| crystal | space group | functional | vibrational free energy (50 K) [meV/atom] |
|---|---|---|---|
| As3Ba3NbO | Pm | ML-r2SCAN+rVV10 | 28.1 |
| F6InU | R-3 | ML-r2SCAN+rVV10 | 37.1 |
| Be2Cu35Fe8 | Amm2 | ML-r²SCAN | 34.2 |
| Y6NiGe2S14 | P3 | ML-r²SCAN | 38.7 |
| F3NNb3 | Fd-3m | ML-r²SCAN | 55.0 |
| AgCuGeHgSe4 | I-4 | ML-r²SCAN | 21.8 |
| V2P (divanadium phosphide) | Pnma | ML-r²SCAN | 51.6 |
| PbTeO3 (lead tellurite) | P2_1/m | ML-r²SCAN | 50.0 |
| Al4Ba2Zr3 | C2/m | ML-r²SCAN | 29.5 |
| C8MoN32Si15 | P1 | ML-r²SCAN | 119.5 |
| Cr3PTa3 | Fd-3m | ML-r²SCAN | 38.6 |
| La2Be2O5 (lanthanum beryllate) | P4_2/m | ML-r²SCAN | 76.2 |
| Mo3Si20Tb4 | Pm-3n | ML-r²SCAN | 45.7 |
| Sc6TeSe6S2 | C2 | ML-r2SCAN+rVV10 | 31.9 |
| Mn2S7Tl2 | Fd-3m | ML-r2SCAN+U | 35.2 |
| BaSb2O6 (barium antimonate) | P-31m | ML-r²SCAN | 67.9 |
| CuMnTe2Se6 | C2 | ML-r2SCAN+rVV10 | 21.7 |
| PTeZr4 | P4/mcc | ML-r²SCAN | 32.0 |
| KInBr4 | P212121 | ML-r2SCAN+rVV10 | 16.2 |
| OScSe | C2/m | ML-r²SCAN | 48.8 |
| FeSe4Y2 | I-42m | ML-r2SCAN+rVV10 | 25.4 |
| BeCu2GeS4 | Pmn2_1 | ML-r²SCAN | 47.5 |
| BaB2O4 (BBO) | Ama2 | ML-r²SCAN | 104.9 |
| Ag9Ga3Ir2O21Si3Sr | P2_1/c | ML-r²SCAN | 64.0 |
| Ca8NiGe16Pd3Pt4 | P4/mmm | ML-r²SCAN | 26.3 |
| Li8O6Ta | P-1 | ML-r²SCAN | 75.7 |
| Cr2O5V | I4_1/amd | ML-r2SCAN+U | 75.6 |
| N3NbO3Ta2 | P-3m1 | ML-r²SCAN | 71.5 |
| SbO2 (diantimony tetroxide) | Pnma | ML-r2SCAN+rVV10 | 67.2 |
| AgAu2CaGa | I-4m2 | ML-r²SCAN | 17.7 |
| Mg6SSe5 | C2/m | ML-r²SCAN | 32.4 |
| ordered Cs1.5K1.5YBi2S6 | P2_1/m | ML-r2SCAN+rVV10 | 26.2 |